Neither calculated nor measured, every value below is a machine-learned model's estimate of what the named method would find. Some random noise has been added.

[ML-r2SCAN] The interface segregation energy (lowest-energy interface site minus semiconductor bulk site) for Nb3Rh on Si(110) with the Se-on-Si substitution at the interface (remark: an idealized interface) is -2.1 eV.
In this work, the dopant segregation energy (positive if the dopant prefers the semiconductor interior to every interface site) for a single Bi atom replacing Si at the buried interface of amorphous ScTaO4-covered SiGe(001) (remark: an idealized interface; a learned potential made the glass) at the ML-r2SCAN level is -1.4 eV.
The ML-r2SCAN result for the energy of segregation (dopant at the optimal interface site minus dopant in the semiconductor) of an interstitial Cl atom at the junction of Pb and Si(111) (remark: an idealized interface) is about -4.5 eV.
[ML-r2SCAN] The interface segregation energy (lowest-energy interface site minus semiconductor bulk site) for interstitial vanadium at the plane of contact between TiAl and Si(111) (remark: an idealized interface) is about -2.4 eV.
Our ML-r2SCAN estimate of the best-site segregation energy for the LaCu2 (relaxed from COD 1524225)/Si(111) interface with S on the Si sublattice (remark: an idealized interface) is -2.5 eV.
ML-r2SCAN solute segregation energy (energy with the dopant at its preferred interface site less that with it in the semiconductor) for the Al-on-Si substitution at the interface of Si(111) with an overlayer of Li (remark: an idealized interface): -0.75 eV.
In the case of an interstitial Ta atom at the boundary between Si(110) and a film of Ti2Pd (remark: an idealized interface), the segregation energy (dopant energy at the best interface site minus that inside the semiconductor) from ML-r2SCAN is -3.13 eV.
According to ML-r2SCAN, the interfacial segregation energy (energy at the preferred interface site, taking the semiconductor interior as zero) for a substitutional N atom sitting between the Pt film and the Si(110) surface (remark: an idealized interface) equals about -2.03 eV.
ML-r2SCAN | Ta at an interstitial site at the interface of Si(111) with an overlayer of Pb (remark: an idealized interface) | best-site segregation energy | about -1.4 eV
Our ML-r2SCAN estimate of the segregation energy for one P atom in place of a host Ge atom where W (bcc) meets Ge(111) (remark: an idealized interface) is about -1.6 eV.
The ML-r2SCAN value of the segregation energy (dopant energy at the best interface site minus that inside the semiconductor) for the amorphous Ti0.8B0.2O1.63N0.18/SiGe(001) heterointerface hosting an interstitial Nb atom (remark: an idealized interface; a learned potential made the glass) is -1.5 eV.
Question: For the LaGa2/Si(110) interface with a single Sb atom replacing Si (remark: an idealized interface), what is the interfacial segregation energy in ML-r2SCAN? Answer: -1.1 eV.
For Li at an interstitial site at the interface between amorphous ScTaO4 and Si(001) (remark: an idealized interface; a learned potential made the glass), we find the ML-r2SCAN dopant segregation energy to be -2.0 eV.
Method: ML-r2SCAN; property: solute segregation energy (energy with the dopant at its preferred interface site less that with it in the semiconductor); structure: a single Mn interstitial at the interface of Ge(110) with an overlayer of Cu (fcc) (remark: an idealized interface); value: -1.6 eV.
We consider a single Ru interstitial at the interface between VRh (relaxed from COD 1523175) and Ge(001) (remark: an idealized interface), for which the ML-r2SCAN solute segregation energy (energy with the dopant at its preferred interface site less that with it in the semiconductor) is about -1.90 eV.
If ML-r2SCAN is used for one C atom in place of a host Si atom at the Si(001) face beneath a layer of Ta2B (remark: an idealized interface), the resulting energy of segregation (dopant at the optimal interface site minus dopant in the semiconductor) is -0.4 eV.
